Neural-network predictions for real and hypothetical materials (not simulated directly)

Formula; Symmetry; Method; Remark; Result
Mn4Mo3V4; I4/mmm; ML-r2SCAN meta-GGA; -; ΔEf -0.08 eV/atom
AgGa4Ir2La; P3; ML-r2SCAN meta-GGA; -; plasma frequency ωp 3.72 eV
amorphous Si52La48 oxide; -; ML-HSE06 hybrid DFT; a learned potential made the glass; estimated electronic band gap taking tail states into account 5.73 eV
Ca3Ag4In7; C2/m; ML-r2SCAN meta-GGA; -; intrinsic resistivity at 300 K 26.7 μΩ cm
K3O6RhSc2; C2/m; ML-DD-r2SCANH with spin-orbit coupling; -; estimated bandgap 4.89 eV
RhPb2 on a GaN(10-10) substrate; -; ML-r2SCAN with HSE06 band edges; this method failed a lab check; Schottky barrier height for electrons 1.40 eV
AgBaLaSSe2; Cmcm; ML-r2SCAN and r2SCAN+rVV10; -; static relative permittivity 14.4
a-HfO2 with a crystalline W3CuN4 overlayer; -; ML-r2SCAN meta-GGA; a learned potential made the glass; rigid work of separation 1.62 J/m²